Machine-learning estimates, not calculations

With ML-estimated hybrid DFT (HSE06), we obtain for the complex formed by Cl on the As site and an interstitial N atom in Al1 As1 an E_b ((Cl(As)-N(i))^- from Cl(As)^0 + N(i)^-, positive if bound) of 0.91 eV.

Calculations on the complex formed by a vacant O site and an interstitial Li atom in rutile TiO2 in P42/mnm with ML-predicted hybrid DFT (HSE06) yield an E_b (neutral pair from neutral constituents, positive if bound) of 0.21 eV.